Values estimated by a neural network for materials that may not exist (not calculations)

We ran ML-r2SCAN meta-GGA on B₂SiSe₄S (Pbcm) and found that its hole effective mass mp* is 1.2 m_e.

When C12H12BrN3O5 (P-1) is calculated with ML-r2SCAN+rVV10, the hole effective mass mp* is 9 m_e.